Wherever a method is named below, the value is a machine-learned estimate of what it would give, not a calculation or measurement. Some random noise has been added.

Evaluating the pair stabilization energy (energy saved by combining two neutral defects into a neutral complex) for one O atom in place of a host P atom and a single Au interstitial on neighbouring sites in InP with ML-HSE06 gives about 1.2 eV.
ML-r2SCAN dopant segregation energy (best interface site relative to the semiconductor interior, negative if the interface is preferred) for the Al/Ge(111) interface with one As atom in place of a host Ge atom (remark: an idealized interface): -1.5 eV.
ML-HSE06 neutral binding energy (referenced to the two isolated neutral defects, positive if pairing is favoured) for an extra Cl atom between lattice sites in the first coordination shell of an extra Pd atom between lattice sites in La2O3: 4.3 eV.
Our ML-HSE06 estimate of the binding energy (separated minus paired, all defects neutral) for the 1NN complex of Ag occupying one Ge site with the Al_Ge substitutional defect in GeO2 (P42/mnm) is 0.3 eV.
The ML-HSE06 value of the defect-pair binding energy for the first-neighbour pair formed by B at a site normally held by Zn and Ag occupying one Zn site in wurtzite ZnO (remark: all defects neutral) is about 3.0 eV.
